formula & symmetry & system & method & total magnetic moment difference (cell with one vacancy minus perfect cell) [μB] \\
\hline
Ta₄ZnC₂As & P6̄m2 & neutral carbon-site vacancy (V(C)) & ML-DFT (r2SCAN) & 0.002 \\